an ML model of a dielectric-dependent hybrid+SOC predicts that a NaTa0.75Sb0.25O3/LaScO3 heterostructure (substrate: AgTaO3(001)) (remark: this method failed a lab check) has a CBO (LaScO3 − NaTa0.75Sb0.25O3) of 2.07 eV.

an ML model of a dielectric-dependent hybrid+SOC predicts that Ba0.5Sr0.5TiO3/Sr0.5Pb0.5Sn0.75Ti0.25O3 on SrTiO3(001) (remark: this method failed a lab check) has a CBO (Sr0.5Pb0.5Sn0.75Ti0.25O3 − Ba0.5Sr0.5TiO3) of 1.10 eV.